Formula; Symmetry; Theory; Remark; Result
FMnO4Ra; No. 12; ML-r2SCAN+rVV10; -; hole mass (along c) 5.9 m_e
NiSi2/Ge(001) Schottky junction; -; ML-r2SCAN with HSE06 band edges; this method failed a lab check; hole barrier 0.10 eV